Machine-learning estimates, not calculations

Calculations on Mg at a site normally held by In immediately neighbouring a single Al atom replacing In in zinc-blende InP with ML-HSE06 yield a binding energy of the neutral pair of -0.01 eV. With surrogate HSE06, we obtain for Na substituting for Ga next to Sc in place of one Ga atom in wurtzite GaN (remark: shallow levels aren't counted) an energy of the -1/-2 transition above the valence band top of 1.12 eV. Calculations on the interstitial Co atom [0] in Ga2O3 (β-phase) with estimated HSE06 yield a rate-limiting migration barrier of 0.06 eV. With surrogate HSE06, we obtain for substitutional C on the Si site directly beside an extra Si atom between lattice sites in silicon (remark: shallow levels aren't counted) a ε(0/-1) above the valence band maximum of 1.02 eV. With ML-predicted HSE06, we obtain for Ba atom at an interstitial site [+2] in HfO2 (space group Pca21) (polar orthorhombic) a migration energy of 1.94 eV. Calculations on Nb on Mo's site next to Nb on Mo's site in bulk 2H-MoS2 with ML-predicted HSE06 yield an energy released by the reaction Nb_Mo(-1) + Nb_Mo(-1) → Nb_Mo–Nb_Mo(-2) of -0.53 eV. With estimated r2SCAN, we obtain for interstitially diffusing Cr, q = +3 in zinc-blende ZnSe an energy barrier for diffusion (excluding formation) of 1.12 eV. With estimated HSE06, we obtain for indium replacing a gallium atom next to an extra, interstitial fluorine atom in zinc-blende GaAs (space group F-43m) a binding energy with pair and constituents neutral of 0.01 eV. Calculations on arsenic in place of one germanium atom next to platinum at a germanium site in germanium with ML-estimated HSE06 yield an equilibrium binding energy at mid-gap of 0.55 eV. With ML-predicted HSE06, we obtain for F on C's site next to interstitial C in 4H-SiC a binding energy of the pair in charge state 0 of 4.67 eV. With ML-estimated r2SCAN, we obtain for interstitial C in charge state +2 in zircon, ZrSiO4 a long-range migration barrier of 1.59 eV. Calculations on the Li interstitial as a nearest neighbour of As occupying one O site in alpha-quartz SiO2 with surrogate HSE06 yield a complex binding energy for total charge +3 of -0.99 eV. Calculations on Fe on Zr's site next to In on Zr's site in monoclinic ZrO2 with ML-HSE06 (remark: shallow levels aren't counted) yield an energy of the 0/-1 transition above the valence band top of 1.12 eV. Calculations on Sn substituting for Al paired with the Al vacancy in wurtzite AlN (space group P63mc) with estimated HSE06 yield a binding energy (positive if they attract) (Sn_Al(+1) + v_Al(0) → Sn_Al–v_Al(+1)) of 0.37 eV. With ML-HSE06, we obtain for a Te atom occupying an O site beside B on the Zr site in HfZrO4 (space group Pc) (an ordered alloy) (remark: shallow levels aren't counted) a ε(+1/-1) measured down from the conduction band edge of 3.16 eV. Calculations on interstitial Fe beside Ti substituting for In in InGaZnO4 (space group P2/m) (an ordered alloy) with ML-estimated HSE06 yield a neutral complex dissociation energy of 0.15 eV.